Estimates for ideal, clean interfaces

- hexagonal AuSn(101̄0)/tetragonal KN₃(112): ML-r2SCAN+rVV10 (remark: this method failed a lab check: work of separation) ideal work of separation (W_sep) 0.38 J/m²
- C2/c Cu6Sn5(100) on Pm-3m LaPd3(110): ML-r2SCAN+rVV10 ideal work of separation (W_sep) 2.81 J/m²
- P63/mmc Be(10-11) on Pbcn W2C(111): ML-r2SCAN+rVV10 ideal work of separation (W_sep) 4.06 J/m²
- tetragonal CuInS₂(110)/orthorhombic Ca₃GeO(121): ML-r2SCAN+rVV10 ideal work of separation (W_sep) 1.51 J/m²
- cubic TiN(100)/monoclinic TiO(201̄): ML-r2SCAN+rVV10 ideal work of separation (W_sep) 3.38 J/m²
- C2/m Hf2Te(001) on P4/mmm TaRu(101): ML-r2SCAN+rVV10 ideal work of separation (W_sep) 2.35 J/m²
- orthorhombic KNbO₃(100)/half-Heusler VFeSb(100): ML-r2SCAN+rVV10 ideal work of separation (W_sep) 1.21 J/m²
- Pnma LaYO3(100) on Amm2 BaTiO3(100): ML-r2SCAN+rVV10 ideal work of separation (W_sep) 1.73 J/m²
- orthorhombic AlInN₂(010) [wurtzite (10-10)]/scheelite-type CaZnF₄(112): ML-r2SCAN+rVV10 ideal work of separation (W_sep) 1.12 J/m²
- MgWO₄(1̄11)/Sr(001) interface: ML-r2SCAN+rVV10 (remark: this method failed a lab check: a work of adhesion's change between two substrates) separation work 1.45 J/m²
- tetragonal TiGa₃(112)/CsCl-type TbZn(110): ML-r2SCAN+rVV10 ideal work of separation (W_sep) 2.48 J/m²
- fcc Rh(100)/loellingite FeAs₂(001): ML-r2SCAN+rVV10 (remark: this method failed a lab check: work of separation) ideal work of separation (W_sep) 3.87 J/m²
- B₂₇-TiB(210)/hexagonal SrAg₅(101̄0): ML-r2SCAN+rVV10 ideal work of separation (W_sep) 2.1 J/m²
- cubic Ba₃SnO(100)/cubic LaAlO₃(100): ML-r2SCAN+rVV10 (remark: this method failed a lab check: work of separation) ideal work of separation (W_sep) 2.16 J/m²
- cubic YH₂(111)/bcc Mo(100): ML-r2SCAN+rVV10 ideal work of separation (W_sep) 2.9 J/m²
- tetragonal TiH₂(112)/D03 LaMg₃(110): ML-r2SCAN+rVV10 ideal work of separation (W_sep) 2.15 J/m²
- I4/mmm La2BiO2(101) on Im-3m W(111): ML-r2SCAN+rVV10 ideal work of separation (W_sep) 2.45 J/m²
- cubic NbO(100)/tetragonal Ca₄Sb₂O(001): ML-r2SCAN+rVV10 (remark: this method failed a lab check: work of separation) ideal work of separation (W_sep) 1.15 J/m²
- cubic ZrN(100)/cubic LaAlO₃(100): ML-r2SCAN+rVV10 (remark: this method failed a lab check: work of separation) ideal work of separation (W_sep) 1.68 J/m²
- Ta₂O₅(110)/Ni(111) interface: ML-r2SCAN+rVV10 (remark: this method failed a lab check: a work of adhesion's change between two substrates) separation work 1.33 J/m²
- Ti-terminated Ti₅Si₃(101̄1)/Al(111) interface: ML-r2SCAN+rVV10 (remark: this method has passed no lab check, and failed one on pairs that react) separation work 2.97 J/m²
- hexagonal WSe₂(0001)/orthorhombic TlI(001): ML-r2SCAN+rVV10 ideal work of separation (W_sep) 0.29 J/m²
- cubic NbO(110)/trigonal SiO₂(101̄1): ML-r2SCAN+rVV10 (remark: this method failed a lab check: work of separation) ideal work of separation (W_sep) 2.57 J/m²
- orthorhombic OsAs₂(101)/tetragonal AlInAs₂(100) [zincblende (110)]: ML-r2SCAN+rVV10 ideal work of separation (W_sep) 1.58 J/m²